Estimated by a model fitted to DFT

compound & symmetry & case & functional & remark & result \\
\hline
silicon & - & Be_Si substitution next to an extra, interstitial hydrogen atom & ML-estimated HSE06 & - & neutral complex dissociation energy 2.54 eV \\
alpha-Al2O3 & R-3c & I_O-La_Al complex & ML-HSE06 & shallow levels aren't counted & +3/+2 transition level relative to the CBM (downward) 7.28 eV \\
zinc-blende GaSb & F-43m & Y replacing a Ga atom paired with Zn replacing a Ga atom & ML-predicted HSE06 & - & binding energy (positive if they attract) (Y_Ga(0) + Zn_Ga(-1) → Y_Ga–Zn_Ga(-1)) 0.01 eV \\
4H-SiC & - & V_Si-Na_i pair & estimated HSE06 & shallow levels aren't counted & +1/0 transition level relative to the CBM (downward) 2.79 eV \\
zircon, ZrSiO4 & - & Y on the Zr sublattice directly beside Br substituting for O & surrogate HSE06 & - & Fermi-level-dependent binding energy at mid-gap 0.54 eV \\
wurtzite ZnO & - & complex of Mg in place of one Zn atom and an extra, interstitial C atom & ML-predicted HSE06 & shallow levels aren't counted & transition level above valence band (+2/+1) 1.07 eV \\
zinc-blende CdTe & - & diffusing S interstitials [0] & ML-r2SCAN & - & migration barrier 0.57 eV \\
monoclinic HfO2 & P21/c & Ca on Hf's site next to Na on Hf's site & estimated HSE06 & - & binding energy for E_F pinned at the host's own trapped hole's level 0.51 eV \\
SnO & - & Zr in interstitial configuration carrying total charge +4, tetragonal & ML-estimated HSE06 & - & migration energy 1.26 eV \\
monoclinic Ga2O3 & - & Be_Ga substitutional defect and the Be interstitial side by side & ML-estimated HSE06 & shallow levels aren't counted & (+2/+1) level measured from the valence band maximum 0.09 eV \\
monoclinic ZrO2 & - & first-neighbour pair formed by substitutional Ba on the Zr site and Hf at a site normally held by Zr & estimated HSE06 & shallow levels aren't counted & thermodynamic charge transition level (+1/0) from the valence band 0.66 eV \\
2H-AlN & - & Na on Al's site next to a vacancy of Al & ML-HSE06 & shallow levels aren't counted & transition level above valence band (+1/0) 1.22 eV \\